Surrogate-model predictions

{"compound": "α-Al2O3", "system": "complex of an interstitial F atom and substitutional Ag on the Al site at nearest-neighbour separation", "method": "estimated HSE06", "binding energy evaluated at the conduction band's bottom [eV]": -0.31}